Output of a DFT surrogate for materials that may not exist (not calculations).

We ran ML-r²SCAN on triclinic TcPdNa2F8 [P-1] and found that its hole effective mass mh* is 17.2 m₀.
When RbCaMnCl5 [C2/c] is calculated with ML-r2SCAN+U+rVV10, the hole effective mass mh* is 6.6 m₀.
We ran ML-r2SCAN+D4 on the (0001) surface of trigonal Bi2Ge2Se5 [P-3m1] and found that its valence band maximum below the vacuum level is 5.66 eV.
When TlGaMo2O8 [Pnma] is calculated with ML-r2SCAN+U, the shear elastic modulus is 21.9 GPa.
We ran ML-r2SCAN and r2SCAN+rVV10 on tetragonal ordered SrTe0.2Se0.8 [I4/m] and found that its high-frequency dielectric constant is 4.86.
We ran ML-HSE06 with spin–orbit coupling on the interface of In0.125Ga0.875As with GaP grown on Ge(001) (remark: this method failed a lab check) and found that its conduction band offset of the second layer with respect to the first layer is 0.10 eV.
We ran ML-r²SCAN on trigonal ordered Ba0.5Ca0.5SiSeS2 [P-3] and found that its incompressibility is 34.6 GPa.
We ran ML-r2SCAN with HSE06 band edges on AlN (0001) with a Tm overlayer (remark: this method failed a lab check; 4f levels left out) and found that its n-type Schottky barrier is 2.19 eV.